Rough figures, taken from calculations and perturbed at random

[approximate HSE06] monoclinic HfO2, V_Hf vacancy next to an oxygen vacancy (remark: the host may rearrange around v_Hf–v_O(0); the host may rearrange around v_Hf(-2)): binding energy (positive if they attract) (v_Hf(-2) + v_O(+2) → v_Hf–v_O(0)) = 2.43 eV
[approximate HSE06] 4H-SiC, Pt interstitial in the +2 charge state: activation energy for migration (within the (0 0 1) plane) = 1.61 eV